Estimates from a network trained on simulations for known or invented materials (not first-principles results)

We ran ML-r²SCAN with hybrid band edges on the a-Sc<sub>0.8</sub>Zr<sub>0.2</sub>O<sub>1.6</sub>–4H-SiC interface (remark: a learned potential made the glass; this method failed a lab check) and found that its conduction band offset (CBO, barrier for electrons) is 0.5 eV.
We ran ML-r2SCAN meta-GGA on tetragonal CdHg<sub>4</sub>S<sub>5</sub> (I-4m2) (at a temperature of 300 K) and found that its lattice thermal conductivity κ<sub>pure</sub> of isotopically pure material is 0.6 W/(m·K).
We ran ML-HSE06 hybrid DFT on cubic AlPtBa (P2<sub>1</sub>3) and found that its predicted band gap E<sub>g</sub> is 0.0 eV.
We ran ML-r2SCAN meta-GGA on a (121)-oriented orthorhombic KVO<sub>3</sub>·H<sub>2</sub>O surface (Pnma) and found that its ionisation energy is 6.8 eV.
We ran ML-r²SCAN+rVV10 on triclinic C<sub>6</sub>H<sub>16</sub>Cu<sub>2</sub>Br<sub>2</sub>O<sub>12</sub> (P-1) and found that its effective mass of electrons is 20 m0.
When orthorhombic Mg<sub>4</sub>CaGe<sub>2</sub> (Cmmm) is calculated with ML-r2SCAN meta-GGA, the compression modulus is 49 GPa.
When amorphous Al58Ga42 oxynitride with 7% N is calculated with ML-r²SCAN+rVV10 (remark: a learned potential made the glass), the ρ is 4.1 g cm⁻³.
We ran ML-r2SCAN meta-GGA on a (0001)-oriented hexagonal ZnRe<sub>4</sub>N surface (P-6m2) and found that its vacuum work function is 5.4 eV.
We ran ML-r2SCAN meta-GGA on the Ge–Mn exchange defect in orthorhombic MnGe (Cmcm) (charge: 0) and found that its antisite pair formation energy (nearby sites) is 2.3 eV.
We ran ML-r²SCAN+rVV10 on Fd-3m La2Zr2O7(110) on F-43m AlAs(110) (remark: this method failed a lab check) and found that its work of separation is 1.0 J m⁻².
We ran ML-r²SCAN+rVV10 on LaBr<sub>3</sub> (10-11) deposited on InGaSb<sub>2</sub> (001) [zincblende (100)] (remark: this method failed a lab check) and found that its work of separation is 0.3 J m⁻².
When orthorhombic Zn<sub>2</sub>FeTi (Pmmn) is calculated with ML-r2SCAN meta-GGA, the predicted band gap E<sub>g</sub> is 0.0 eV.
We ran ML-r2SCAN meta-GGA on orthorhombic CrHf<sub>2</sub>Y<sub>7</sub>Ge<sub>3</sub> (Pnnm) and found that its compression modulus is 67 GPa.
When GeSe monolayer contacted by Ru (0001) is calculated with ML-r²SCAN+rVV10 with HSE06 band edges (remark: this method failed a lab check), the electron Schottky barrier is 0.8 eV.
We ran ML-r2SCAN meta-GGA on orthorhombic Zn<sub>3</sub>Cs<sub>2</sub>F<sub>8</sub> (Cmmm) and found that its effective mass of electrons is 0.5 m0.
We ran ML-HSE06 hybrid DFT on amorphous Sb43Al31Mg26 oxide (remark: a learned potential made the glass) and found that its predicted gap with tail states is 4.1 eV.
When the BaNb<sub>7</sub>O<sub>9</sub> (001)/MgGeO<sub>3</sub> (110) contact is calculated with ML-r²SCAN+rVV10 with HSE06 band edges (remark: this method failed a lab check), the electron Schottky barrier is 0.3 eV.
When amorphous Mo76Al15In9 oxynitride with 95% N is calculated with ML-r²SCAN+rVV10 (remark: a learned potential made the glass), the formation energy is -0.6 eV/atom.
When a Nb<sub>Hf</sub> center in monoclinic Hf<sub>2</sub>LiNa<sub>3</sub>S<sub>6</sub> (C2/m) is calculated with an ML model of the study of a defect (r²SCAN, against HSE06's band edges, with one trapped carrier's self-interaction removed) (remark: further charges may be stable), the energy of formation of the defect with the Fermi energy at the gap centre, in the growth limit that favours it is 0.4 eV.
We ran ML-r²SCAN+rVV10 on glassy gallium-germanium-arsenic-sulfur (23 at.% Ga, 36 at.% Ge, 17 at.% As and 24 at.% S) (remark: a learned potential made the glass) and found that its ρ is 4.6 g cm⁻³.
When a (100)-oriented tetragonal Ni<sub>5</sub>Ge<sub>2</sub>Si surface (I4/mmm) is calculated with ML-r2SCAN meta-GGA, the vacuum work function is 4.8 eV.
When triclinic CdCu<sub>16</sub>Ca<sub>7</sub>O<sub>24</sub> (P1) is calculated with ML-r2SCAN meta-GGA, the compression modulus is 119 GPa.
We ran ML-r2SCAN meta-GGA on orthorhombic GaRh<sub>2</sub>As (Pmn2<sub>1</sub>) and found that its formation energy is -0.6 eV/atom.
When Tb on ZnO(10-10) is calculated with ML-r²SCAN with HSE06 band edges (remark: this method failed a lab check; 4f levels left out), the electron Schottky barrier is -0.2 eV.